{"compound": "orthorhombic Sr6Ca4Ga6Ag7Pd3", "space_group": "#38", "method": "ML-r2SCAN meta-GGA", "Drude plasma frequency [eV]": 3.0}
{"compound": "cubic tantalum (Ta)", "space_group": "#213", "system": "(2 1 1) face", "method": "ML-r2SCAN meta-GGA", "WF [eV]": 4.0}
{"compound": "orthorhombic La8Zn2Ge5Mo2P5", "space_group": "#47", "system": "(1 1 2) face", "method": "ML-r2SCAN meta-GGA", "WF [eV]": 3.3}
{"compound": "2L-TaSe2 (SG 160)", "method": "ML-r²SCAN+rVV10", "remark": "this method failed a lab check", "separation energy per unit area [J/m^2]": 0.36}
{"compound": "P-3m1 CaMg2Sb2(0001) on P2/c InNbO4(010)", "method": "ML-r²SCAN+rVV10 with HSE06 band edges", "valence band offset Ev(CaMg2Sb2) − Ev(InNbO4) [eV]": 3.9}
{"compound": "monoclinic Rb4SrO3", "space_group": "#9", "method": "ML-r2SCAN meta-GGA", "static dielectric constant κ": 10}
{"compound": "Pb(110) contact to Sb2Te3 monolayer", "method": "ML-r²SCAN+rVV10 with HSE06 band edges", "remark": "this method failed a lab check", "Schottky barrier height for electrons [eV]": -0.3}
{"compound": "hexagonal zinc metasilicate (ZnSiO3)", "space_group": "#194", "method": "ML-r2SCAN meta-GGA", "K0 [GPa]": 209}
{"compound": "Hf", "space_group": "P63/mmc", "system": "dilute Ti solute", "method": "ML-r2SCAN meta-GGA", "dissolution energy from the elemental solute [eV]": 0.2}
{"compound": "tetragonal Li2HgSnTe4", "space_group": "#82", "system": "Rh_i", "method": "an ML model of the study of a defect (r²SCAN, against HSE06's band edges)", "remark": "further charges may be stable", "defect formation energy at mid-gap under the most favorable growth conditions [eV]": 2.3}
{"compound": "V2CoH6", "space_group": "I4/mmm", "system": "(102) surface", "method": "ML-r2SCAN meta-GGA", "surface formation energy [J/m^2]": 1.1}
{"compound": "CdBr2(0001)/InP(110) junction", "method": "ML-r²SCAN+rVV10 with HSE06 band edges", "valence band offset Ev(CdBr2) − Ev(InP) [eV]": -2.5}
{"compound": "tetragonal Al3In3Ni24Mo2", "space_group": "#123", "method": "ML-r2SCAN meta-GGA", "estimated band gap [eV]": 0.0}
{"compound": "orthorhombic Ba4GaTaO8", "space_group": "#65", "method": "ML-r2SCAN meta-GGA", "estimated band gap [eV]": 3.8}
{"compound": "monoclinic Ca3CuAg3AuSe4", "space_group": "#14", "method": "ML-r2SCAN meta-GGA", "κL (avg., isotopically pure, 300 K, r2SCAN-BTE) [W/(m K)]": 0.6}
{"compound": "hexagonal La2Ni2Al", "space_group": "#193", "system": "paired Al-on-Ni and Ni-on-Al antisites, charge: 0", "method": "ML-r2SCAN meta-GGA", "formation energy of a close antisite pair [eV]": 0.9}